Learned estimates of DFT results for real and hypothetical materials

At the ML-r2SCAN+rVV10 level, Sc5P3Se3S4 in P63/mmc (at 300 K) shows a lattice thermal conductivity without isotope scattering of 5.4 W/(m·K). According to ML-r2SCAN with HSE06 band edges, a Ba-on-Sn antisite defect in Sn2BaO5 in #15 (Δμ at the growth limit of lowest defect ΔH_f) (remark: further charges may be stable) has a defect formation energy E^f for a mid-gap Fermi level of 4.99 eV. According to ML-r2SCAN+rVV10, a-SiO2-ZrO2-HfO2 (molar ratio 56:30:14) (remark: a learned potential made the glass) has a dens. of 4.02 g/cc. At the ML-r2SCAN level, NiLaP in #194 shows an estimated E_g of 0.00 eV. According to ML-r2SCAN+rVV10, the Cu(111)/GaPO4(01−12) interface (remark: this method failed a lab check) has a work of separation of 0.87 J/m2. According to ML-r2SCAN+rVV10 with HSE06 band edges, the Fe(110)/MgO(001) interface has a φ_Bn of 3.21 eV. At the ML-r2SCAN and r2SCAN+rVV10 level, BaCaMnTe3 in Cmcm shows a high-frequency dielectric constant of 6.33. According to ML-r2SCAN, BaZn2Se2S (100) in #36 has an ionization potential (IP) of 5.33 eV. According to ML-r2SCAN+rVV10, V2YPSe3S4 in #31 has a m_h* of 4.9 m0. At the ML-r2SCAN level, In2MnBiS6 (100) in #2 shows a γ_surf of 0.30 J/m2. At the ML-r2SCAN with hybrid band edges level, amorphous Zr0.6Ga0.4O1.1N0.47 on GaN (remark: a learned potential made the glass; this method failed a lab check) shows a barrier height for electrons going from GaN to Zr0.6Ga0.4O1.1N0.47 of 0.86 eV. At the ML-r2SCAN level, the C_Zn–Zn_C double antisite in ZnCN2 in #33 (charge: 0) shows a formation energy of a close antisite pair of 4.65 eV. At the ML-r2SCAN level, Ga3SiC4 in #221 shows a shear modulus of 105 GPa. According to ML-r2SCAN+rVV10 with HSE06 band edges, the P-3c1 Mg4Nb2O9(0001)/P21/c Sr2B2O5(101) interface, lattice match 3 has a barrier height for holes going from Mg4Nb2O9 to Sr2B2O5 of -0.15 eV. According to ML-r2SCAN, Rh6WAs2 in P-62m has a bulk modulus K of 238 GPa. According to ML-r2SCAN, NiPSe3 in C2/m has an electronic contribution to the dielectric constant from r2SCAN of 9.1.